MgSc$_{2}$Te$_{2}$S$_{2}$ (P$\bar{1}$, no. 2) by ML-r2SCAN -> electronic permittivity 8.3
BaSr2Li3H9 (R-3c) by ML-r2SCAN -> electronic permittivity 3.88
Mo$_{3}$Ir$_{2}$PdO$_{12}$ (P3$_{2}$21, no. 154) by ML-HSE06 -> electronic permittivity 6.39
NaSr$_{4}$Al$_{2}$B$_{8}$O$_{18}$Br$_{3}$ (P4$_{2}$nm, no. 102) by ML-r2SCAN -> electronic permittivity 2.75
La$_{2}$WSO$_{9}$ (Ima2, no. 46) by ML-HSE06, on the structure from r²SCAN -> electronic permittivity in HSE06 3.34
Sr2TiSn3PtO12 (Fm-3m) by ML-HSE06 -> electronic permittivity 4.22
K2PtI6 (Fm-3m) by ML-HSE06 -> electronic permittivity 5.15
Be$_{2}$BO$_{2}$(BO$_{3}$) (Ima2, no. 46) by ML-HSE06 -> electronic permittivity 2.63
MgBeSe2 (I-42d) by ML-r2SCAN -> electronic permittivity 4.97
Zn5In6Ga4Ge5P20 (C2) by ML-r2SCAN -> electronic permittivity by r2SCAN 10.2
tetragonal Rb₂ZnGeS₄ (I4̄2m) by ML-r2SCAN -> electronic permittivity by r2SCAN 4.13
double perovskite Sr$_{2}$ErMoO$_{6}$ by ML-HSE06 -> electronic permittivity 4.48